These calculated values have been blurred a little, so none is exact.

The approximate HSE06 hybrid DFT value of the E(solute at interface) − E(solute in bulk Si$_{0.5}$Ge$_{0.5}$) for As_Ge or As_Si at the Si$_{0.5}$Ge$_{0.5}$/Si(001) interface (1.69×10¹⁴ atoms/cm²) (remark: the alloy is an ordered stand-in) is about -0.1 eV.
Entry for arsenic occupying the phosphorus site at the boundary between the In$_{0.5}$Al$_{0.5}$P layer and the underlying In$_{0.5}$Ga$_{0.5}$P(001) (1.55×10¹⁴ atoms/cm²): approximate HSE06 hybrid DFT E(solute at interface) − E(solute in bulk In$_{0.5}$Ga$_{0.5}$P) = -0.04 eV.
The predicted segregation energy from bulk Ge for Bi substituting for Ge or Si at the interface between Si$_{0.5}$Ge$_{0.5}$ and the Ge(001) substrate (1.55×10¹⁴ atoms/cm²) (remark: the alloy is an ordered stand-in), using approximate HSE06 hybrid DFT, is -0.1 eV.
Turning to Br as an interstitial at the interface of Si0.5Ge0.5 on Si(111) (1.95×10¹⁴ per cm²) (remark: another sort of site lies lower; the alloy is an ordered stand-in), the approximate HSE06 hybrid DFT E(solute at interface) − E(solute in bulk Si$_{0.5}$Ge$_{0.5}$) amounts to about 0.0 eV.
Within the approximate HSE06 hybrid DFT approximation, the E(solute at interface) − E(solute in bulk In$_{0.25}$Ga$_{0.75}$N) for Sn substituting for Ga or In at the In$_{0.25}$Ga$_{0.75}$N/GaN(0001) interface (2.85×10¹⁴ atoms/cm²) takes the value 0.01 eV.
[approximate HSE06 hybrid DFT] The segregation energy from bulk Si for Be in place of Ge or Si at the interface of Ge on Si(111) (1.95×10¹⁴ per cm²) is about -1.2 eV.
Question: For antimony occupying the arsenic site at the boundary between the In$_{0.25}$Ga$_{0.75}$As layer and the underlying GaAs(001) (1.56×10¹⁴ atoms/cm²), what is the E(solute at interface) − E(solute in bulk In$_{0.25}$Ga$_{0.75}$As) in approximate HSE06 hybrid DFT? Answer: -0.02 eV.
The approximate r2SCAN meta-GGA value of the E(solute at interface) − E(solute in bulk InP) for Mn substituting for Al or In at the In$_{0.5}$Al$_{0.5}$As/InP(001) interface (1.43×10¹⁴ atoms/cm²) is about 0.00 eV.
If you need the E(solute at interface) − E(solute in bulk In$_{0.5}$Al$_{0.5}$As) for interstitial Cu at the In$_{0.5}$Al$_{0.5}$As/In$_{0.5}$Ga$_{0.5}$As(001) interface (1.44×10¹⁴ atoms/cm²), approximate r2SCAN meta-GGA gives about -0.03 eV.
With approximate r2SCAN meta-GGA, the segregation energy from bulk Si for Li (interstitial) at the boundary between the Si$_{0.75}$Ge$_{0.25}$ layer and the underlying Si(110) (0.6×10¹⁴ atoms/cm²) (remark: the alloy is an ordered stand-in) is about -0.1 eV.
